According to ML-r2SCAN, tetragonal Zr5ScSb2 (I4/mcm) has an ε_2^inter(2 eV) of 16.5.
At the ML-r²SCAN+U level, trigonal HgMnP4O12 (P-31m) shows a largest atomic magnetic moment of 4.3 Bohr magnetons.
According to ML-r2SCAN, cubic Nb3InB7Ir20 (Fm-3m) has a DOS at the Fermi level of 0.453 per eV per atom.
According to ML-r²SCAN+rVV10, triclinic C14H14MgN10 (P-1) has a pressure coefficient of the band gap dE_g/dP of -68 meV/GPa.
According to ML-r2SCAN, orthorhombic Ce3Y3GaSn (Immm) has a magnetization of 0.191 T.
According to ML-r²SCAN+rVV10, V(110) on a rock salt-type LiF(001) substrate (remark: this method failed a lab check) has a work of adhesion (capped at twice the metal surface energy) of 0.426 J m⁻².
According to ML-r²SCAN+rVV10, trigonal Rb3Br2Cl (P-3m1) has an estimated minimum direct energy gap of 4.97 eV.
At the ML-r²SCAN+U level, monoclinic Co3InF12 (C2/m) shows a largest atomic magnetic moment of 3.20 Bohr magnetons.
According to ML-r2SCAN, monoclinic SnZrPtAs (P21/m) has a Debye temperature θ_D of 264 K.
At the ML-r2SCAN level, rhombohedral Ti4Mo2C3P3 (R3m) (remark: probably metallic, and in good metals electrons carry most of the heat) shows a minimal lattice thermal conductivity (k_min) of 1.98 W/(m·K).
According to ML-r2SCAN, cubic LiZn4SbRh2 (Fm-3m) has a 700–1350 nm absorption cross section per volume of a sphere in water in the small-particle limit of 6.97 μm²/μm³.
According to ML-r2SCAN, Cu2CdSiSeO3 (Cm) has an average phonon frequency of 303 1/cm.